Estimated by a model fitted to DFT

ML-r2SCAN+rVV10 run on Fm-3m NaI(100) on Fm-3m CaS(100) finished: work of separation = 0.26 J m⁻²
ML-r2SCAN+rVV10 run on hexagonal Y₅Ge₃(0001) on a fcc Al(100) substrate finished: work of separation = 2.22 J m⁻²
ML-r2SCAN+rVV10 run on bcc Li(111) on a cubic YSe(100) substrate finished: work of separation = 0.71 J m⁻²
ML-r2SCAN+rVV10 run on rhombohedral LiPb(112̄0) on a cubic BaMoO₃(100) substrate finished: work of separation = 1.29 J m⁻²